Machine-learning estimates for real and hypothetical materials (not calculations)

Crystal & Symmetry & Functional & Estimated band gap [eV] \\
\hline
Ga2VScO6 & #15 & ML-HSE06 hybrid DFT & 3.3 \\